Properties predicted by machine learning for known or invented materials (not first-principles results)

With ML-r2SCAN, we obtain for AuZn on a Si (001) substrate a specific interfacial energy of 0.78 J/m2. Calculations on HfN on Si(110), with segregated As with ML-r2SCAN yield a specific interfacial energy of 1.19 J/m2. Calculations on TaMoN on CdTe(001) with ML-r2SCAN yield a specific interfacial energy of 0.38 J/m2. With ML-r2SCAN, we obtain for RhSi on a Ga2AsP (001) substrate a specific interfacial energy of 1.33 J/m2. With ML-r2SCAN, we obtain for Rh2Si on an O-terminated diamond (110) substrate a specific interfacial energy of 0.09 J/m2. Calculations on Pt2Si on a BeTe (110) substrate with ML-r2SCAN yield a specific interfacial energy of 1.06 J/m2. Calculations on Au2Bi on an AlGaN2 (10-10) substrate with ML-r2SCAN yield a specific interfacial energy of 1.44 J/m2. With ML-r2SCAN, we obtain for Ag3In on an InGaP2 (001) substrate a specific interfacial energy of 0.63 J/m2. Calculations on CrSi on a ZnTe (001) substrate with ML-r2SCAN yield a specific interfacial energy of 1.85 J/m2. With ML-r2SCAN, we obtain for Rh3Te2 on a β-Ga2O3 (001) substrate a specific interfacial energy of 1.38 J/m2. With ML-r2SCAN, we obtain for Ag3Sb on a CdS (000-1) substrate a specific interfacial energy of 0.42 J/m2. With ML-r2SCAN, we obtain for TaCr2 on a GaN (000-1) substrate a specific interfacial energy of 1.39 J/m2. Calculations on NbCr2 on a GaN (10-10) substrate with ML-r2SCAN yield a specific interfacial energy of 1.35 J/m2. With ML-r2SCAN, we obtain for ScNiGa2 on an InAs (110) substrate a specific interfacial energy of 0.44 J/m2. Calculations on CoAl on a Si (001) substrate, with segregated Sb with ML-r2SCAN yield a specific interfacial energy of 1.00 J/m2. With ML-r2SCAN, we obtain for ScNiSi on a CdSe (0001) substrate a specific interfacial energy of -0.47 J/m2.